Q: What does ML-r²SCAN+rVV10 give for a-Te0.87Pb0.13O1.87 (remark: a learned potential made the glass)?
A: The mass density is 6.0 g/cm^3.

Q: What does ML-r²SCAN give for Fe0.46Co0.22Ta0.17P0.15 metallic glass (remark: a learned potential made the glass)?
A: The mass density is 9.8 g/cm^3.

Task: estimate the ML-r²SCAN+rVV10 result for amorphous Al54La24Hf22 oxynitride with 20% N (remark: a learned potential made the glass).
Answer: mass density 5.6 g/cm^3

Task: estimate the ML-r²SCAN+rVV10 result for 52.7B2O3-47.3SnO2 glass (mol%) (remark: a learned potential made the glass).
Answer: mass density 3.6 g/cm^3